Estimates for ideal, clean interfaces

| compound | functional | remark | result |
|---|---|---|---|
| trigonal SiTe2(01-11)/bcc Nb(110) junction | estimated r2SCAN+rVV10 | - | work of interfacial separation 2.95 J/m² |
| P63/m PrBr3(10-10) on Fm-3m Be2C(111) | estimated r2SCAN+rVV10 | - | work of interfacial separation 0.24 J/m² |
| P63/mmc Er(0001) on P6322 Ni3N(11-21) | estimated r2SCAN+rVV10 | - | work of interfacial separation 4.3 J/m² |
| orthorhombic SiS2(100)/cubic Ge(111) junction | estimated r2SCAN+rVV10 | - | work of interfacial separation 0.3 J/m² |
| interface between Ce(001) and Mo-ended SrMoO3(001) | estimated r2SCAN+rVV10 | this method has passed no lab check, and failed one on pairs that react | work of separation (WoS) 2.86 J/m² |
| orthorhombic VB(010)/L21 Co2MnAl(110) junction | estimated r2SCAN+rVV10 | - | work of interfacial separation 4.97 J/m² |
| Pm-3m Cu3Au(111) on P-6m2 ZrTe(10-10) | estimated r2SCAN+rVV10 | - | work of interfacial separation 1.06 J/m² |
| CuAu(101) on MoSi-ended Mo3Si(001) (A15 structure) | estimated r2SCAN+rVV10 | this method has passed no lab check, and failed one on pairs that react | work of separation (WoS) 3.17 J/m² |
| cubic Rb2Se(110)/cubic ScAuSn(110) junction | estimated r2SCAN+rVV10 | - | work of interfacial separation 0.89 J/m² |
| L12 VIr3(111)/hexagonal La10Si8O3(10-10) junction | estimated r2SCAN+rVV10 | - | work of interfacial separation 3.39 J/m² |
| I4/mcm Hf2Ge(101) on P42/mnm IrO2(110) | estimated r2SCAN+rVV10 | - | work of interfacial separation 4.24 J/m² |
| TaN(11-20) [P-62m]/δ-NbN(100) junction | estimated r2SCAN+rVV10 | - | work of interfacial separation 2.5 J/m² |